# Output of a DFT surrogate for known or invented materials

With ML-r2SCAN+rVV10, we obtain for amorphous Y36Si33Co31 oxynitride with 50% N (remark: a learned potential made the glass) a density (d) of 4.58 g cm⁻³.